# Estimates from a network trained on simulations for materials that may not exist (not simulated directly)

Ca₃TeO₆ (space group R3, no. 146) / ML-r2SCAN shifted to the HSE06 gap / 589 nm birefringence: 0.0129
C12H17NO5S (space group P-1) / ML-r2SCAN shifted to the HSE06 gap / 589 nm birefringence: 0.30
WCo₂Ba₃O₉ (space group P1, no. 1) / ML-r2SCAN+U shifted to the HSE06 gap / 589 nm birefringence: 0.148
Ba3Sb2S8 (space group P-3m1) / ML-r2SCAN shifted to the HSE06 gap / 589 nm birefringence: 0.087